Estimates, from a fitted model

For each compound: ML-estimated volume per atom [Å³]; ML-estimated Young's modulus [GPa]
orthorhombic Ga2 Se4 Sr1 (Cccm) is 26.8 51
BaCrAgS3 is 21.7 67
As2 Cs3 F9 is 21.1 16.7
Cu1 In1 La3 S7 is 23.4 75
NbH$_4$C$_3$N$_2$F$_6$ is 11.45 20.2
Br1 F15 Mg4 Mn2 is 13.20 79
K6Mo6Se2O25 is 15.92 38.7
P3 Rb5 Sn1 is 35.0 22.3